Estimated by a model fitted to DFT

Compound; Space group; System; Method; Result
rutile GeO2; -; nearest-neighbor pair of a K atom at an interstitial site and Br in place of one O atom; ML-predicted HSE06; binding energy (positive if they attract) (Br_O(+1) + K_i(+1) → Br_O–K_i(+2)) -0.23 eV
monoclinic ZrO2; -; W substituting for Zr directly beside substitutional Ba on the Zr site; ML-estimated HSE06; binding energy (positive if they attract) (Ba_Zr(-2) + W_Zr(+1) → Ba_Zr–W_Zr(-1)) 0.7 eV
2H-WSe2; P63/mmc; Ta at a site normally held by W next to one Ti atom in place of a host W atom; estimated HSE06; binding energy, neutral complex from neutral partners 0.09 eV
β-Ga2O3; C2/m; Sb in place of one Ga atom paired with W replacing a Ga atom; estimated HSE06; binding energy when E_F lies at the host's own trapped hole's level -1.96 eV